ML-r²SCAN+rVV10 predicts that an orthorhombic Cu3Sn(021)/trigonal CaMg2As2(0001) junction (remark: this method failed a lab check) has a work of separation per unit area of 1.06 J/m2.

ML-r²SCAN+rVV10 with HSE06 band edges gives Zn(0001) on LaScO3(010) (orthorhombic perovskite structure) an n-type SBH of 2.55 eV.

ML-r²SCAN+rVV10 gives a hexagonal VB2(10-11)/cubic SrTiO3(100) junction (remark: this method failed a lab check) a work of separation per unit area of 1.37 J/m2.

ML-DFT (r2SCAN) predicts that Ga4V3TaO16 (space group C2) has a predicted band gap of 3.28 eV.

ML-r²SCAN+rVV10 with HSE06 band edges predicts that monoclinic LuTaO4(11-1) deposited on cubic CsPbBr3(100) has a ΔEv (LuTaO4 relative to CsPbBr3) of -2.92 eV.

ML-r²SCAN+rVV10 with HSE06 band edges gives the cubic TiN(100)/tetragonal AlGaAs2(100) [zincblende (110)] interface (remark: this method failed a lab check) an n-type SBH of 1.08 eV.

ML-r²SCAN+rVV10 predicts that amorphous Si57B43 oxynitride with 22% N (remark: a learned potential made the glass) has a formation energy relative to the pure elements of -2.32 eV atom⁻¹.

ML-DFT (r2SCAN) predicts that Na-doped Rh at 450 K has a Gibbs energy of GB segregation of -0.79 eV.

ML-r²SCAN+U predicts that GaNi2O6 (space group P-31m) (remark: without LO-TO splitting) has an ω_max(Γ) of 698 cm-1.

ML-DFT (r2SCAN) predicts that RuSrGe(001) (space group P4/nmm) has a surface formation energy of 0.27 J/m2.

ML-r²SCAN with HSE06 band edges gives Ni replacing Li in LiBO2 (lithium metaborate) (space group P-4m2) (remark: further charges may be stable) a (+/0) charge transition level above the VBM of 4.65 eV.

ML-DFT (r2SCAN) predicts that ScAgSe2(102) (space group I-42d) (from the bulk band edges) has an ionization potential of 6.13 eV.

ML-r²SCAN+rVV10 with HSE06 band edges gives tetragonal Cu2ZnSnSe4(001) deposited on cubic CaSe(100) a ΔEv (Cu2ZnSnSe4 relative to CaSe) of 0.71 eV.

ML-DFT (r2SCAN) predicts that amorphous Mo70Si30 (remark: a learned potential made the glass; the modulus is about 15% above a fully relaxed glass's) has a Young's modulus of 205 GPa.

ML-hybrid DFT (HSE06) predicts that Ni2Ca3O6(11-20) (space group R-3c) (from the bulk band edges) has an ionization potential of 4.63 eV.

ML-r²SCAN+U gives NiCs5O4 (space group Pbca) a formation energy from the elements of -1.23 eV atom⁻¹.

ML-DFT (r2SCAN) gives Ag2TiO3 (space group Cmc21) a formation energy from the elements of -1.66 eV atom⁻¹.

ML-hybrid DFT (HSE06) predicts that the (101) surface of MgMnTi2O6 (space group P1) (from the bulk band edges) has an ionization potential of 5.79 eV.

ML-DFT (r2SCAN) gives a single Ga ↔ Cr site swap in Cr2GaC (chromium gallium carbide) (space group P63/mmc) (charge: 0) a defect formation energy E_form of a closely spaced antisite pair of 2.62 eV.

ML-DFT (r2SCAN) gives Hf3MnIr2 (space group Cmmm) an electrical resistivity at 300 K of 15.7 uOhm cm.

an ML model of the study of adsorption in HSE06 (starting from r²SCAN's structures) gives the (0001) surface of Ru3Ag2Sn4 (space group P-3m1) a HSE06 adsorption energy of Cl of -0.41 eV.

ML-r²SCAN+rVV10 with HSE06 band edges gives monolayer WSSe (S side down) on IrO2(110) (remark: this method failed a lab check) an n-type SBH of 1.41 eV.

ML-r²SCAN+rVV10 predicts that an orthorhombic ZrSi(010)/tetragonal ZnGeAs2(101) junction (remark: this method failed a lab check) has a work of separation per unit area of 1.37 J/m2.

ML-r²SCAN with HSE06 band edges predicts that Co2Si/AlN(000-1) (remark: this method failed a lab check) has an n-type SBH of 2.87 eV.

ML-DFT (r2SCAN) gives Sr6InB6Ir6(110) (space group Fm-3m) a surface formation energy of 1.06 J/m2.

ML-DFT (r2SCAN) predicts that MgSrBa(210) (space group Pnma) has a work function of 2.65 eV.

ML-DFT (r2SCAN) gives largely disordered CaSr on top of amorphous HfO2 (remark: a learned potential made the glass) a work per unit area to separate the interface without relaxation of 2.92 J/m2.

ML-DFT (r2SCAN) predicts that Cu23As6(201) (space group C222) has a surface formation energy of 0.98 J/m2.

ML-r²SCAN+U predicts that FeCa4O8 (space group C2/m) has a bulk elastic modulus of 96 GPa.

ML-DFT (r2SCAN) gives Ba3ZrPb2Se9 (space group P-3m1) (remark: without LO-TO splitting) an ω_max(Γ) of 242 cm-1.

ML-DFT (r2SCAN) gives Pd6TlTi3Na2Se10O5 (space group P4mm) (remark: without LO-TO splitting) an ω_max(Γ) of 653 cm-1.

ML-DFT (r2SCAN) predicts that ZnCu2As2O6 (space group P21/c) has a shear modulus G of 20.5 GPa.